A fitted model's guesses for real and hypothetical materials.

We ran ML-r2SCAN on a crystalline Hf₃AlN₄ electrode on amorphous SiO₂ (remark: a learned potential made the glass) and found that its unrelaxed work of separation is 1.02 J/m².

When a crystalline Pd₃Nb electrode on amorphous ZrO₂, with 7 interfacial O atoms per nm² is calculated with ML-r2SCAN (remark: a learned potential made the glass), the unrelaxed work of separation is 3.65 J/m².

When a GaAu electrode on amorphous SiO₂ is calculated with ML-r2SCAN (remark: a learned potential made the glass), the unrelaxed work of separation is 0.15 J/m².

When a Sc electrode on amorphous Al₂O₃ is calculated with ML-r2SCAN (remark: a learned potential made the glass), the unrelaxed work of separation is 4.60 J/m².

When an Os electrode on amorphous SiO₂ is calculated with ML-r2SCAN (remark: a learned potential made the glass), the unrelaxed work of separation is 0.82 J/m².

We ran ML-r2SCAN on crystalline Zr3WC4 on amorphous HfO2 (remark: a learned potential made the glass) and found that its unrelaxed work of separation is 1.79 J/m².

When a LuW electrode on amorphous HfO₂ is calculated with ML-r2SCAN (remark: a learned potential made the glass), the unrelaxed work of separation is 3.65 J/m².

When largely disordered Mg3Mo on amorphous HfO2 is calculated with ML-r2SCAN (remark: a learned potential made the glass), the unrelaxed work of separation is 2.55 J/m².

When a Co₃Al electrode on amorphous ZrO₂, with 2 interfacial O atoms per nm² is calculated with ML-r2SCAN (remark: a learned potential made the glass), the unrelaxed work of separation is 2.75 J/m².

When crystalline CoScN2 on amorphous Al2O3 is calculated with ML-r2SCAN (remark: a learned potential made the glass), the unrelaxed work of separation is 1.74 J/m².

When an InTi electrode on amorphous Al₂O₃ is calculated with ML-r2SCAN (remark: a learned potential made the glass), the unrelaxed work of separation is 0.99 J/m².

We ran ML-r2SCAN on Cd3Os on amorphous Al2O3 (remark: a learned potential made the glass) and found that its unrelaxed work of separation is 0.60 J/m².

We ran ML-r2SCAN on a Cr₃Lu electrode on amorphous Al₂O₃ (remark: a learned potential made the glass) and found that its unrelaxed work of separation is 3.13 J/m².

We ran ML-r2SCAN on a MgMn electrode on amorphous ZrO₂ (remark: a learned potential made the glass) and found that its unrelaxed work of separation is 1.99 J/m².

We ran ML-r2SCAN on a crystalline Hf₃CoC₄ electrode on amorphous HfO₂ (remark: a learned potential made the glass) and found that its unrelaxed work of separation is 2.16 J/m².

We ran ML-r2SCAN on a Nb₃Ta electrode on amorphous Al₂O₃ (remark: a learned potential made the glass) and found that its unrelaxed work of separation is 2.92 J/m².